Machine-learning estimates, not calculations

compound  symmetry  system  functional  remark  result
monoclinic HfO2  P21/c  complex of Cd in place of one Hf atom and the O vacancy  surrogate HSE06  -  binding energy evaluated at the host's own trapped hole's level 0.77 eV
monoclinic ZrO2  -  Re_Zr-V_O complex  surrogate HSE06  shallow levels aren't counted  -1/-2 charge-state transition energy above the VBM 4.75 eV
3C-SiC  -  nearest-neighbour configuration of the Cr_i defect and a single Cl interstitial  ML-estimated HSE06  -  charge-conserving binding energy for Cl_i(+1) + Cr_i(0) → Cl_i–Cr_i(+1) 1.33 eV
wurtzite GaN  -  K on Ga's site next to interstitial N  surrogate HSE06  -  fixed-charge binding energy (q = -2) 0.54 eV